Rough figures, taken from calculations and perturbed at random

formula; case; functional; remark; (1-/3-) transition level below the conduction band [eV]
monoclinic hafnia; complex of Ba at the Hf position and Sc at the Hf position; approximate HSE06; the host may rearrange around Ba_Hf–Sc_Hf(-1); 3.03